Rough figures, taken from calculations and perturbed at random

We ran approximate r2SCAN meta-GGA on interstitial hydrogen diffusion in bcc tantalum and found that its migration barrier (in all three dimensions) is 0.3 eV.